Surrogate-model predictions

Calculations on a film of Nb2Se (100) on Ca (110) with surrogate r²SCAN+rVV10 yield an ideal work of separation of 1.36 J m⁻².
Calculations on Pm-3n Nb3Au(111) on Pm-3m TiTc(100) with surrogate r²SCAN+rVV10 yield an ideal work of separation of 5.42 J m⁻².
With surrogate r²SCAN+rVV10, we obtain for a film of FeRh (110) on YNi2 (100) an ideal work of separation of 3.78 J m⁻².
Calculations on a film of NbIr (110) on SrPd2 (100) with surrogate r²SCAN+rVV10 yield an ideal work of separation of 3.54 J m⁻².
With surrogate r²SCAN+rVV10, we obtain for Os(0001) on ZrO2(−111) (baddeleyite structure) (remark: this method failed a lab check: a work of adhesion's change between two substrates) an ideal work of separation of 1.56 J m⁻².
With surrogate r²SCAN+rVV10, we obtain for a film of YB2 (11-20) on Sr2TiO4 (001) (remark: this method failed a lab check: work of separation) an ideal work of separation of 1.58 J m⁻².
With surrogate r²SCAN+rVV10, we obtain for a film of Nb2Se (100) on CoSn (0001) an ideal work of separation of 2.74 J m⁻².
With surrogate r²SCAN+rVV10, we obtain for a film of MgAu (111) on TaAs (103) an ideal work of separation of 1.56 J m⁻².
Calculations on a film of TiB2 (10-11) on GdAlO3 (001) with surrogate r²SCAN+rVV10 (remark: this method failed a lab check: work of separation) yield an ideal work of separation of 2.07 J m⁻².
Calculations on a film of Th (100) on NdOBr (001) with surrogate r²SCAN+rVV10 (remark: this method failed a lab check: work of separation) yield an ideal work of separation of 0.55 J m⁻².
With surrogate r²SCAN+rVV10, we obtain for a Ce (001)/Si3N4 (10−10) (α-silicon nitride structure) stack (remark: this method failed its lab check) an ideal work of separation of 3.2 J m⁻².
With surrogate r²SCAN+rVV10, we obtain for Pnma SrNbO3(100) on P63/mmc Mg(0001) an ideal work of separation of 1.09 J m⁻².
Calculations on a film of TbHg (100) on MgIn2S4 (100) with surrogate r²SCAN+rVV10 (remark: this method failed a lab check: work of separation) yield an ideal work of separation of 3.23 J m⁻².
Calculations on a film of TiAl (101) on Hf3Ge2 (110) with surrogate r²SCAN+rVV10 yield an ideal work of separation of 3.59 J m⁻².
With surrogate r²SCAN+rVV10, we obtain for a film of CoSi2 (111) on hexagonal ZnS (10-10) [4H polytype] (remark: this method failed a lab check: work of separation) an ideal work of separation of 1.13 J m⁻².
With surrogate r²SCAN+rVV10, we obtain for a film of Ag (111) on YH2 (111) an ideal work of separation of 1.56 J m⁻².
Calculations on Fm-3m Pb(100) on Pm-3m HoTl(111) with surrogate r²SCAN+rVV10 yield an ideal work of separation of 1.48 J m⁻².
With surrogate r²SCAN+rVV10, we obtain for Cd(0001) on N-ended TaN(10−12) (tungsten carbide structure) (remark: this method has passed no lab check, and failed one on pairs that react) an ideal work of separation of 1 J m⁻².
With surrogate r²SCAN+rVV10, we obtain for a film of CuS2 (100) on BaSnO3 (110) (remark: this method failed a lab check: work of separation) an ideal work of separation of 0.78 J m⁻².
With surrogate r²SCAN+rVV10, we obtain for a film of Hf2Si (211) on Ac2O3 (0001) (remark: this method failed a lab check: work of separation) an ideal work of separation of 1.65 J m⁻².
Calculations on a film of Nb3Ge (111) on CaAgP (0001) with surrogate r²SCAN+rVV10 (remark: this method failed a lab check: work of separation) yield an ideal work of separation of 1.53 J m⁻².
With surrogate r²SCAN+rVV10, we obtain for a film of Pt5Se4 (001) on hexagonal La (0001) an ideal work of separation of 2.74 J m⁻².
Calculations on Pm-3n V3Ge(100) on Fm-3m TiN(100) with surrogate r²SCAN+rVV10 yield an ideal work of separation of 2.71 J m⁻².
With surrogate r²SCAN+rVV10, we obtain for a film of MgAg (100) on Nb3Si (100) an ideal work of separation of 2.43 J m⁻².
Calculations on a film of SiTe2 (01-11) on ZrIr3 (100) with surrogate r²SCAN+rVV10 yield an ideal work of separation of 3.84 J m⁻².
Calculations on a film of Ni3Si (100) on Ba2ZrO4 (001) with surrogate r²SCAN+rVV10 (remark: this method failed a lab check: work of separation) yield an ideal work of separation of 1.28 J m⁻².
Calculations on a film of VRh3 (110) on Fe (110) with surrogate r²SCAN+rVV10 yield an ideal work of separation of 4.76 J m⁻².
Calculations on a Mg (0001)/Sn-ended Ti2SnC (0001) (211 MAX structure) stack with surrogate r²SCAN+rVV10 (remark: this method has passed no lab check, and failed one on pairs that react) yield an ideal work of separation of 1.6 J m⁻².
With surrogate r²SCAN+rVV10, we obtain for a TiN (001)/V-ended SrVO3 (001) (cubic perovskite structure) stack (remark: this method has passed no lab check, and failed one on pairs that react) an ideal work of separation of 1.63 J m⁻².
With surrogate r²SCAN+rVV10, we obtain for a film of TiO2 (100) (P42/mnm) on SrCuAs (10-10) an ideal work of separation of 0.59 J m⁻².
Calculations on a film of HfGe2 (001) on LaGaO3 (001) with surrogate r²SCAN+rVV10 (remark: this method failed a lab check: work of separation) yield an ideal work of separation of 1.3 J m⁻².
With surrogate r²SCAN+rVV10, we obtain for a film of HfMo2 (110) on Ca2Al2O5 (010) (remark: this method failed a lab check: work of separation) an ideal work of separation of 2.44 J m⁻².